{"compound": "P42/mnm MnO2(100) deposited on Pm-3m SrTiO3(100)", "method": "ML-r2SCAN+rVV10 with HSE06 band edges", "band offset VBM(MnO2) − VBM(SrTiO3) [eV]": -0.03}
{"compound": "P63mc ZnS(10-10) [4H polytype] on Fd-3m ZnGa2O4(110)", "method": "ML-r2SCAN+rVV10 with HSE06 band edges", "band offset VBM(ZnS) − VBM(ZnGa2O4) [eV]": 1.84}